## EuB₄O₇ in No. 63
ML-r2SCAN+U shifted to the HSE06 gap results
Δn(589 nm): 0.014

## Ba₂InRhO₆ in No. 12
ML-r2SCAN shifted to the HSE06 gap results
Δn(589 nm): 0.7